- amorphous 21.7Al2O3·18.2K2O·32.2CaO·28SiO2: ML-r²SCAN+rVV10 (remark: a learned potential made the glass) mass density ρ_m 2.62 g/cm3
- Sr3Li4Mn5O15 (I4/mmm): ML-r²SCAN+U bulk modulus K 145 GPa
- CrN(100)/cubic ZnS(110) stack, lattice match 2: ML-r²SCAN+rVV10 with HSE06 band edges VBO (film − the substrate) 1.18 eV
- ScOZn (No. 63), O and Zn on each other's sites, charge: 0: ML-r²SCAN close anti-site pair energy 2.93 eV
- 1L Sb2Te3 on a Re(10-10) electrode: ML-r²SCAN+rVV10 with HSE06 band edges (remark: this method failed a lab check) Schottky barrier height for electrons -0.10 eV
- diamond(001) covered by Ti3Rh5: ML-r²SCAN with HSE06 band edges (remark: this method failed a lab check) Schottky barrier height for electrons 4.17 eV
- Pd2Si(10−11) (Fe2P type) covered by Cu3Au(111): ML-r²SCAN+rVV10 (remark: this method failed a lab check) ideal work of separation 2.60 J/m²
- Ce2US3 (No. 164), neutral uranium vacancy, U-rich: ML-r²SCAN formation enthalpy 1.15 eV